Estimated by a model fitted to DFT

- zinc-blende gallium arsenide, O–Sr complex (O_i–Sr_Ga): ML-HSE (remark: shallow levels aren't counted) acceptor ionization energy (0/1-) 0.22 eV
- zinc-blende ZnTe, vanadium interstitial defect adjacent to a F substitutional on Te: estimated HSE complex binding energy for (F_Te-vanadium_i)^{0} formed from F_Te^{1-} + vanadium_i^{1+} (energy released on pairing) 1.22 eV
- diamond cubic Si (Fd-3m), interstitial Fe next to interstitial Si: ML-predicted HSE (remark: shallow levels aren't counted) donor ionization energy (1+/0) 0.7 eV
- HfO2 (hafnium oxide) (Pca21), Mg–Lu complex (Mg_Hf–Lu_Hf): ML-predicted HSE (remark: shallow levels aren't counted) (1-/3-) level relative to the valence band maximum 1.57 eV
- wurtzite BeO (P63mc), Se on O's site next to Ti on Be's site: ML-predicted HSE complex binding energy for (Se_O-Ti_Be)^{4-} formed from Se_O^{2-} + Ti_Be^{2-} (energy released on pairing) 0.88 eV
- cubic zinc sulfide, Cr–Fe complex (Cr_i–Fe_Zn): ML-predicted HSE complex binding energy for (Fe_Zn-Cr_i)^{0} formed from Fe_Zn^{0} + Cr_i^{0} (energy released on pairing) 0.56 eV
- InGaZnO4 (IGZO) (P2/m), Ta–Re complex (Ta_In–Re_Ga), ordered alloy structure: ML-predicted HSE complex binding energy for (Re_Ga-Ta_In)^{3+} formed from Re_Ga^{1+} + Ta_In^{2+} (energy released on pairing) -0.41 eV
- diamond (carbon), Li–In complex (Li_i–In_C): estimated HSE (remark: shallow levels aren't counted) (1+/0) level relative to the valence band maximum 0.6 eV